Neural-network predictions for possibly hypothetical materials

[ML-r2SCAN meta-GGA] BaPbHf2Ge3O12 in P212121: modulus of rigidity = 46.4 GPa
[ML-r2SCAN meta-GGA] triclinic TiSc2Na2KSe6 in P-1, #2: modulus of rigidity = 27.7 GPa
[ML-r2SCAN+rVV10] PtAs in Amm2, (111) surface: surface energy = 0.98 J/m²
[ML-r2SCAN+rVV10] 61.1SnO2-35.2TiO2-3.6Al2O3 glass (mol%) (remark: a learned potential made the glass): elastic modulus (E) = 128 GPa